crystal	symmetry	system	method	result
Ca7Sn4Te3Se8	P21/m	temperature: 300	ML-r2SCAN+rVV10	direction-averaged phonon thermal conductivity of the isotopically pure crystal at 300 K from the Boltzmann transport equation with r2SCAN 1.7 W/(m·K)
BaAc2AlSiTe7	P-1	at 300 K	ML-r2SCAN+rVV10	lattice thermal conductivity without isotope scattering 0.5 W/(m·K)
Cs$_2$Nd$_2$(SeO$_3$)(SO$_3$)Br$_4$	#11	temperature: 300	ML-DFT (r2SCAN)	direction-averaged phonon thermal conductivity of the isotopically pure crystal at 300 K from the Boltzmann transport equation with r2SCAN 0.4 W/(m·K)
Li$_6$Si$_2$O$_7$	#148	T = 300 K	ML-DFT (r2SCAN)	lattice thermal conductivity without isotope scattering 6 W/(m·K)
Be$_8$Ge$_8$BiAs$_3$P$_{12}$	#5	temperature: 300	ML-DFT (r2SCAN)	direction-averaged phonon thermal conductivity of the isotopically pure crystal at 300 K from the Boltzmann transport equation with r2SCAN 35 W/(m·K)
BaMg(SO$_4$)$_2$	#148	T = 300 K	ML-r2SCAN+U	lattice thermal conductivity without isotope scattering 2.9 W/(m·K)
Li$_2$ZnSiO$_4$	#82	-	ML-r2SCAN+rVV10	direction-averaged phonon thermal conductivity of the isotopically pure crystal at 300 K from the Boltzmann transport equation with r2SCAN 15 W/(m·K)
HgAu$_2$Se$_4$ (mercury gold selenide)	#82	T = 300 K	ML-r2SCAN+rVV10	lattice thermal conductivity without isotope scattering 1.4 W/(m·K)
MoWAu$_2$O$_7$ (molybdenum tungsten gold oxide)	#2	T = 300 K	ML-r2SCAN+rVV10	lattice thermal conductivity without isotope scattering 1.9 W/(m·K)
GdY3Nb4O16	P-1	at 300 K	ML-DFT (r2SCAN)	lattice thermal conductivity without isotope scattering 4 W/(m·K)
Y$_9$Ga$_5$S$_{21}$ (yttrium gallium sulfide)	#173	T = 300 K	ML-DFT (r2SCAN)	lattice thermal conductivity without isotope scattering 1.0 W/(m·K)
Cu2ZnGeTe4	Pmn21	temperature: 300	ML-r2SCAN+rVV10	direction-averaged phonon thermal conductivity of the isotopically pure crystal at 300 K from the Boltzmann transport equation with r2SCAN 8 W/(m·K)
Mg$_3$V$_2$O$_8$ (magnesium vanadium oxide)	#64	T = 300 K	ML-r2SCAN+U	lattice thermal conductivity without isotope scattering 10 W/(m·K)
MgTiO$_3$ (magnesium titanium oxide)	#148	-	ML-DFT (r2SCAN)	direction-averaged phonon thermal conductivity of the isotopically pure crystal at 300 K from the Boltzmann transport equation with r2SCAN 12 W/(m·K)
RbSbSiO$_5$	#33	T = 300 K	ML-DFT (r2SCAN)	lattice thermal conductivity without isotope scattering 2.2 W/(m·K)
Zn$_3$TeSe$_2$	#156	T = 300 K	ML-DFT (r2SCAN)	lattice thermal conductivity without isotope scattering 13 W/(m·K)